To the reader: each result here is what a machine-learned model estimates the named functional would give, not a calculation or measurement. Some random noise has been added.

For the Pd interstitial paired with the Cu interstitial at nearest-neighbour distance in In2O3 (Ia-3) (remark: all defects neutral), the estimated HSE06 defect-pair binding energy is 0.8 eV.
For C occupying one Si site at an interface site in the TiRu/Si(001) stack (remark: an idealized interface), we find the estimated r2SCAN interface segregation energy (lowest-energy interface site minus semiconductor bulk site) to be about -0.5 eV.
The predicted interface segregation energy for the Mn_i defect at the interface between TiSi (FeB type) and Ge(111) (remark: an idealized interface), using estimated r2SCAN, is -2.58 eV.
The estimated r2SCAN+rVV10 data give the relaxed separation energy per unit area for the Co(0001)/α-cristobalite-type SiO2(101) junction incorporating Al at a dose of 4.9e14 cm^-2 (remark: this method failed a lab check: a work of adhesion's change between two substrates) as 0.6 J/m².
Estimated r2SCAN+rVV10 predicts the interfacial work of separation for the Co(0001)/Ta-ended TaN(10-11) (tungsten carbide structure) boundary decorated with S at 0.60 monolayer coverage (remark: this method has passed no lab check, and failed one on pairs that react) to be 2.53 J/m2.
Using estimated HSE06, we find that the defect-defect binding energy for a defect pair in 3C-SiC with an empty C lattice site next to Na occupying one Si site (remark: all defects neutral) is 5.0 eV.
When one C atom in place of a host In atom adjacent to Mn at an interstitial site in zinc-blende InP is treated with estimated HSE06, the pair binding energy (energy of the isolated neutral defects minus that of the neutral pair) is 3.7 eV.
For the separation energy per unit area (after relaxation, impurity kept on the side that minimizes the energy) for the Cu(111)/zircon-type HfSiO4(101) interface with B impurities at 1.4e15 cm⁻² (remark: not checked against measurements), the estimated r2SCAN value is 0.48 J/m².
